Machine-learning estimates for possibly hypothetical materials (not first-principles results).

rhombohedral Na2Li3Y2Er3S10 (R-3m, #166), Zr_Er
functional: ML-r2SCAN with HSE06 band edges
remark: further charges may be stable; 4f levels left out
donor level (+1/0) above Ev: 2.42 eV

ScAl7N8 (Cm), Tm on Sc's site
functional: ML-r2SCAN with HSE06 band edges
remark: further charges may be stable; 4f levels left out
donor level (+1/0) above Ev: 0.52 eV